Output of a DFT surrogate for possibly hypothetical materials (not first-principles results)

crystal & method & remark & unrelaxed W_sep [J m-2] \\
\hline
amorphous alumina covered by IrNi & ML-r2SCAN & a learned potential made the glass & 1.60 \\